## ScZrAsTe3 in Pmmm
ML-r2SCAN results
E_form: -1.01 eV atom⁻¹

## orthorhombic HgTaMg3Se2O12 in P2221, #17
ML-r2SCAN results
E_form: -1.85 eV atom⁻¹

## Al–Si–Ti–O glass (30.8 at.% Al, 5.8 at.% Si, 1.9 at.% Ti and 61.5 at.% O)
ML-r2SCAN results
remark: a learned potential made the glass
per-atom formation energy: -3.09 eV atom⁻¹

## tetragonal ordered Mg0.5Cd0.5SrS2 in I-42m, #121
ML-r²SCAN+rVV10 results
average LTC at 300 K excluding isotope scattering, from r2SCAN Boltzmann transport calculations: 2.13 W m⁻¹ K⁻¹

## rhombohedral SnFeBiSrO6 in R3, #146
ML-r²SCAN+U results
average electron effective mass: 11.1 m_0

## tetragonal Zn3Zr2Ta in P4/mmm, #123
ML-r2SCAN results
E_form: -0.20 eV atom⁻¹

## triclinic FeNiSmCaO6 in P-1, #2
ML-r²SCAN+U results
bulk modulus K: 175 GPa

## Mg6TiO8 in Cm
ML-r2SCAN results
hole effective mass m_p*: 3.6 m_0

## Zr–Al–Hf–Y–O glass (24.78 at.% Zr, 5.85 at.% Al, 3.1 at.% Hf, 0.69 at.% Y and 65.58 at.% O)
ML-r²SCAN+rVV10 results
remark: a learned potential made the glass
energy of formation ΔE_f: -3.61 eV atom⁻¹

## amorphous Ge7Se57Te36
ML-r²SCAN+rVV10 results
remark: a learned potential made the glass
Young's modulus (Y): 15.8 GPa

## non-crystalline FeNiTiP (atomic ratio Fe:Ni:Ti:P = 65:15:10:10)
ML-r2SCAN results
remark: a learned potential made the glass; the modulus is about 15% above a fully relaxed glass's
Young's modulus (Y): 138 GPa

## MgSeS glass (atomic ratio Mg:Se:S = 16:71:13)
an ML model of a learned potential results
ρ_mass: 3.69 g/cm^3

## Na (110)/Ga2O3 (010) (β-gallia type) stack
ML-r²SCAN+rVV10 with HSE06 band edges results
n-type barrier height: 0.58 eV

## orthorhombic BaRb2Cl4 in Pbam, #55
ML-r²SCAN+rVV10 results
average electron effective mass: 0.49 m_0

## I4122 CdAs2(110) on R3m GeTe(11-20)
ML-r²SCAN+rVV10 with HSE06 band edges results
valence-band edge of CdAs2 above that of GeTe: -0.45 eV

## AgGaSe glass (atomic ratio Ag:Ga:Se = 43:22:35)
ML-r²SCAN+rVV10 results
remark: a learned potential made the glass
mass density ρ_m: 6.91 g/cm^3

## rhombohedral ZnNiYBa in R3m, #160
ML-r²SCAN+rVV10 results
ħω_p: 3.18 eV

## hexagonal Zn6TiDy2 in P6/mmm, #191
ML-r2SCAN results
bulk modulus K: 86 GPa

## GaGeTeSe glass (atomic ratio Ga:Ge:Te:Se = 11:43:33:13)
ML-r²SCAN+rVV10 results
remark: a learned potential made the glass
Young's modulus (Y): 35.1 GPa

## SnGeSe glass (atomic ratio Sn:Ge:Se = 11:30:59)
ML-r²SCAN+rVV10 results
remark: a learned potential made the glass
energy of formation ΔE_f: -0.22 eV atom⁻¹

## rhombohedral Cr2Ti3Se25 in R3, #146
ML-HSE06+D3 results
estimated band gap: 1.23 eV

## cubic BaTe (100) contacted by tetragonal BaNb7O9 (001)
ML-r²SCAN+rVV10 with HSE06 band edges results
remark: this method failed a lab check
n-type barrier height: 0.72 eV

## monoclinic Hg6Ni4In5Te15Se10 in Cm, #8
ML-r²SCAN+rVV10 results
ħω_p: 0.95 eV

## Al–Ge–O glass (31.7 at.% Al, 6.9 at.% Ge and 61.4 at.% O)
ML-r²SCAN+rVV10 results
remark: a learned potential made the glass
mass density ρ_m: 3.56 g/cm^3